These calculated values have been blurred a little, so none is exact.

Approximate HSE | a nitrogen-for-oxygen substitution neighboring a fluorine-for-oxygen substitution in A-type La₂O₃ (remark: the host may rearrange around F_O–N_O(+6); F_O–N_O(+6) may not be converged; the host may rearrange around N_O(+7); N_O(+7) may not be converged) | Eb for Fermi level at the host's own trapped hole's level (positive = bound) | about -1.2 eV
Using approximate HSE, we find that the Eb for p-type limit, EF = Ev (positive = bound) for the oxygen vacancy neighboring a fluorine-for-oxygen substitution in rutile SnO₂ is about -1.04 eV.
What does approximate r²SCAN give for the Eb for (Hf_Al-Mg_Al)[0] formed from Hf_Al[+] + Mg_Al[-] (positive = bound) of a magnesium-for-aluminum substitution neighboring a hafnium-for-aluminum substitution in rhombohedral AlLaO₃ (R3̄c)? about 0.31 eV.
Within approximate HSE, the Eb for (V_Ge-Liᵢ)[0] formed from V_Ge[-] + Liᵢ[+] (positive = bound) for lithium in an interstitial position neighboring the vacancy in diamond-cubic Ge (remark: the atom fills the vacancy) comes to 0.8 eV.
For a tungsten-for-hafnium substitution neighboring a nitrogen-for-oxygen substitution in ordered Hf₀.₅Zr₀.₅O₂ (Pc, atomically ordered alloy) (remark: the host may rearrange around N_O–W_Hf(+7); N_O–W_Hf(+7) may not be converged; the host may rearrange around N_O(+5); N_O(+5) may not be converged; a level of N_O–W_Hf may be missing), the approximate HSE Eb for (N_O-W_Hf)[7+] formed from N_O[5+] + W_Hf[2+] (positive = bound) is about -1.3 eV.
With exchange and correlation described by approximate HSE, the Eb for (Sr_Hf-Zr_Hf)[2+] formed from Sr_Hf[2+] + Zr_Hf[0] (positive = bound) for a zirconium-for-hafnium substitution neighboring a strontium-for-hafnium substitution in o-HfO₂ (Pca2₁) (remark: the host may rearrange around Sr_Hf–Zr_Hf(+2); the host may rearrange around Sr_Hf(+2)) is about 0.2 eV.
Note that the approximate HSE Eb for n-type limit, EF = Ec (positive = bound) for a tantalum-for-hafnium substitution neighboring an aluminum-for-hafnium substitution in ferroelectric orthorhombic HfO₂ (remark: some electrons of Al_Hf–Ta_Hf(-8) may be the host's own; Al_Hf–Ta_Hf(-8) may not be converged; some electrons of Ta_Hf(-5) may be the host's own; Ta_Hf(-5) may not be converged) is about -0.30 eV.
According to approximate HSE, the Eb for (V_As-V_In)[0] formed from V_As[+] + V_In[-] (positive = bound) for the indium vacancy neighboring the arsenic vacancy in CuAu-I ordered In₀.₅Ga₀.₅As (P4̄m2, atomically ordered alloy) (remark: v_In can rearrange into a lower defect) equals 1.4 eV.
We consider Al on Zr's site next to N on O's site in monoclinic ZrO2 (P21/c), for which the approximate r²SCAN Eb for (Al_Zr-N_O)[3+] formed from Al_Zr[-] + N_O[4+] (positive = bound) is 2.5 eV.
System: a sulfur-for-oxygen substitution neighboring a chlorine-for-oxygen substitution in wurtzite ZnO; functional: approximate r²SCAN; Eb for (Cl_O-S_O)[+] formed from Cl_O[+] + S_O[0] (positive = bound): -0.02 eV.
The Eb for Fermi level at the host's own trapped hole's level (positive = bound) that approximate HSE assigns to hydrogen in an interstitial position neighboring a hafnium-for-indium substitution in bixbyite In₂O₃ is -0.5 eV.
